1. FeRu2C2N [P-6m2]: ML-r2SCAN mean linear CTE at 300 K 5.8 ppm/°C